Surrogate-model predictions

{"formula": "TiO2", "sg": "I41/amd", "case": "interstitially diffusing Ni with charge +1, anatase", "xc": "ML-predicted r2SCAN", "rate-limiting migration barrier [eV]": 0.59}
{"formula": "CdTe", "sg": "F-43m", "case": "interstitial W atoms carrying total charge +6, zinc-blende", "xc": "ML-predicted r2SCAN", "migration energy [eV]": 1.74}
{"formula": "ZrSiO4", "sg": "I41/amd", "case": "mobile interstitial C in the +4 charge state, zircon-type", "xc": "ML-predicted r2SCAN", "migration barrier [eV]": 1.78}
{"formula": "ZnTe", "case": "Sn_Zn–V_Zn complex carrying total charge -2, zinc-blende", "xc": "estimated r2SCAN", "energy barrier for diffusion (excluding formation) [eV]": 1.57}
{"formula": "In2O3", "case": "diffusing Se interstitials, q = +4, bixbyite", "xc": "ML-estimated HSE06", "energy barrier for diffusion (excluding formation) [eV]": 1.62}
{"formula": "Cu2O", "sg": "Pn-3m", "case": "N interstitial in charge state -3, cuprite", "xc": "ML-estimated HSE06", "migration energy [eV]": 1.31}
{"formula": "HfO2", "sg": "P21/c", "case": "W migration by the interstitial mechanism, monoclinic, charge +4", "xc": "estimated HSE06", "activation energy for migration [eV]": 2.73}
{"formula": "rutile GeO2", "case": "interstitial N atom in charge state +2", "xc": "estimated HSE06", "migration barrier [eV]": 1.35}
{"formula": "CaF2", "case": "interstitial N carrying total charge -3, fluorite-type", "xc": "ML-r2SCAN", "hopping barrier for long-range diffusion [eV]": 1.42}
{"formula": "zinc-blende AlAs", "case": "+1 state of diffusing Ta interstitials", "xc": "ML-estimated r2SCAN", "rate-limiting migration barrier [eV]": 1.77}
{"formula": "SiC", "sg": "P63mc", "case": "La(Si) diffusing via V(Si) carrying total charge +3, 4H", "xc": "ML-estimated HSE06", "migration energy [eV]": 5.49}
{"formula": "Cu", "sg": "Fm-3m", "case": "Te_Cu bound to a nearest-neighbour Cu vacancy, fcc", "xc": "estimated r2SCAN", "migration barrier [eV]": 0.78}